Machine-learning estimates for materials that may not exist (not simulated directly):

ML-r2SCAN with hybrid band edges run on MoSe2 monolayer/a-Hf0.9In0.1O1.95 interface (remark: a learned potential made the glass; this method failed a lab check) finished: electron barrier height = 1.54 eV
ML-DFT (r2SCAN) run on SnOS (P213), (111) surface, from the bulk band edges finished: VBM depth below vacuum = 7.11 eV
ML-r2SCAN with HSE06 band edges run on Sc5Sn3/AlN(10-10) (remark: this method failed a lab check) finished: Φ_Bn = 2.30 eV
an ML model of the study of a defect (r2SCAN, against HSE06's band edges) run on MgCaSi2P4 (I-4, No. 82), H_i (remark: further charges may be stable) finished: defect formation energy for a midgap Fermi level, minimized over the allowed atomic chemical potentials = 1.19 eV
ML-r2SCAN+rVV10 with HSE06 band edges run on cubic ZnS(110) on a tetragonal ZrO2(001) substrate finished: valence band offset (film relative to the substrate) = 2.41 eV
ML-r2SCAN+rVV10 with HSE06 band edges run on Amm2 BaTiO3(010) on P63/mmc MoTe2(0001) finished: valence band offset (film relative to the substrate) = -1.98 eV
ML-DFT (r2SCAN) run on Si2Sn4N6O3 (C2/m, No. 12) (remark: without LO-TO splitting) finished: highest-frequency Γ mode without LO–TO splitting = 1001 1/cm
ML-r2SCAN+rVV10 with HSE06 band edges run on GaTeCl (Pnnm, No. 58), Mg_Ga (remark: further charges may be stable) finished: transition level ε(-/0) measured from the VBM = 0.93 eV
ML-DFT (r2SCAN) run on CaNiZn (I23, No. 197) finished: plasma energy ħω_p = 3.94 eV
ML-DFT (r2SCAN) run on RbSc(SeO3)2 (R-3m, No. 166) finished: E_f = -1.84 eV/atom
ML-DFT (r2SCAN) run on La3Zr/a-ZrO2 interface (remark: a learned potential made the glass; this method failed a lab check) finished: effective gate work function φ_m,eff = 3.59 eV
ML-r2SCAN+rVV10 with HSE06 band edges run on PdTe2/GaSe monolayer (remark: this method failed a lab check) finished: Φ_Bn = 1.32 eV
ML-DFT (r2SCAN) run on ReAl15C8(0001) slab (P3m1, No. 156) finished: γ_surf = 1.15 J/m²
ML-DFT (r2SCAN) run on Ti2SnC (P63/mmc), neutral Ti vacancy, Ti-rich finished: E_f = 4.11 eV
ML-r2SCAN+rVV10 run on La2Be4Zn6TeAs8(10-13) slab (P6_3/mmc, No. 194), from the bulk band edges finished: VBM depth below vacuum = 4.31 eV
ML-hybrid DFT (HSE06) run on Tl2(SeH)Br (P2_1/m, No. 11) finished: predicted E_gap = 1.95 eV
ML-r2SCAN+rVV10 run on amorphous Hf22.4Si12O59N6.6 (remark: a learned potential made the glass) finished: dens. = 7.06 g/cm³
ML-hybrid DFT (HSE06) run on BaSr2MnSe4 (Cmcm, No. 63), Mn_Ba (remark: further charges may be stable) finished: transition level ε(0/+) measured from the VBM = 0.05 eV
ML-r2SCAN+rVV10 with HSE06 band edges run on tetragonal Ba2PbO4(110) on a trigonal GeO2(10-10) substrate finished: valence band offset (film relative to the substrate) = 1.74 eV
ML-DFT (r2SCAN) run on SrSc2Sn2Se (Pmmn, No. 59) finished: shear modulus = 33.1 GPa
ML-DFT (r2SCAN) run on TiV2O7 (Pa-3), Ti and V on each other's sites, charge: 0 finished: formation energy of a close antisite pair = 1.49 eV
ML-DFT (r2SCAN) run on Mg2Ti4GePt9Au4 (P3m1, No. 156) finished: predicted E_gap = 0.00 eV
ML-DFT (r2SCAN) run on ScInN2 (P2/m) finished: predicted E_gap = 1.39 eV
ML-DFT (r2SCAN) run on amorphous NiWB (atomic ratio Ni:W:B = 54:22:24) (remark: a learned potential made the glass; the modulus is about 15% above a fully relaxed glass's) finished: modulus of elasticity in tension = 185 GPa
ML-DFT (r2SCAN) run on Sc2Fe2Ga (Immm) finished: plasma energy ħω_p = 2.73 eV
ML-DFT (r2SCAN) run on Nb3Ru2 (P4/mbm, No. 127), single Ru ↔ Nb site swap, charge: 0 finished: formation energy of a close antisite pair = 0.84 eV
ML-r2SCAN+rVV10 run on bilayer of Nb3TeI7 (remark: this method failed a lab check) finished: work of separation W_sep = 0.259 J/m²
ML-DFT (PBEsol) run on LiRh6Te (I4/mmm) finished: electrical resistivity at 300 K = 22.8 μΩ·cm
ML-DFT (r2SCAN) run on ScNi/GaN(10-10) finished: interfacial energy = -0.69 J/m²
ML-r2SCAN+rVV10 run on amorphous GeAsTe (atomic ratio Ge:As:Te = 31:13:56) (remark: a learned potential made the glass) finished: dens. = 5.33 g/cm³
ML-r2SCAN+rVV10 with HSE06 band edges run on Li(110) on CaF2(111) (fluorite structure) finished: Φ_Bn = 1.76 eV
ML-DFT (r2SCAN) run on SrMg2F6 (P-31m), (10-11) surface finished: VBM depth below vacuum = 8.58 eV